Estimates, from a fitted model

# ML-estimated band-gap energy [eV]; ML-estimated thermal conductivity [W/(m K)]; ML-estimated Young's modulus [GPa]; ML-estimated Debye temperature [kelvins]; ML-estimated formation enthalpy [eV/atom]
BiCd3ErO10Si2 3.56, 1.34, 120, 370, -2.33
Si2.94Zr0.06N4 [P31c] 5.40, 35.3, 320, 938, -1.24
Co2SiTe4 0.59, 1.74, 65, 207, -0.24
N2SnSr 1.83, 7.5, 190, 434, -0.57
Ba0.82Ge0.18O 3.38, 1.03, 90, 271, -2.68
Nd4S4Se3 [#38] 1.63, 1.55, 90, 266, -2.13
Mo0.7W0.3Te2 0.51, 9.8, 61, 173, -0.25
N2OSr3Zn 1.75, 2.29, 100, 348, -1.36
La1.9Nd0.1SO6 6.45, 3.02, 110, 381, -3.04
Fe2O12Se3 2.36, 4.11, 74, 367, -1.01
MgO9Pb3Ta2 3.68, 1.46, 150, 327, -2.37
NaCrSi1.94Ge0.06O6 3.66, 5.2, 190, 694, -2.81
Ge8K2Te3 0.87, 2.61, 39, 192, -0.28
Zn1.06Cu2.07Si0.1Sn0.215Ge0.645Se4 1.34, 2.24, 72, 261, -0.46
Zn0.91Mn0.09Ga2Se4 2.41, 3.29, 65, 254, -0.79
SrCd0.6Zn0.4GeS4 3.21, 1.05, 55, 270, -1.18
K0.5Cs0.5Cu2Cl3 4.00, 0.291, 22, 165, -1.24
C16H22Br6F2N2Ba 3.00, 1.59, 10, 196, -0.34
La3GaTe0.9S5.1 2.16, 1.15, 75, 263, -2.00
InSb0.21P0.79 0.91, 9.2, 76, 269, -0.29
AsLiNiO4 4.21, 4.65, 140, 525, -1.72
Ag2CdGeS0.24Se3.76 1.53, 0.417, 40, 180, -0.36
Rb3S8SmTa2 2.14, 0.71, 36, 192, -1.54
LiMgP0.75V0.25O4 [Pnma] 3.87, 3.20, 150, 660, -2.79
P2O4.95Si0.05 7.12, 4.06, 76, 492, -2.28
H5SrC2SeN6I 3.32, 1.17, 25, 229, -0.25
AgCu2PSe4 1.44, 0.72, 57, 220, -0.20
K0.72Na0.28AsSe2 [#9] 1.89, 0.78, 23, 165, -0.65
PbBiO2I0.99Cl0.01 2.37, 0.72, 52, 165, -1.15
YPdAs0.01Sb0.99 0.23, 2.20, 110, 279, -1.21
Bi2SSe2 0.40, 1.07, 53, 188, -0.32
Ag1.96Cu0.04CdSiTe4 1.39, 0.59, 40, 165, -0.21